Estimated by a model fitted to DFT

ML-HSE06 gives the C_N-Y_Si pair in Si2N2O [Cmc21] (remark: shallow levels aren't counted) an energy of the +3/+2 transition below the conduction band bottom of 6.42 eV.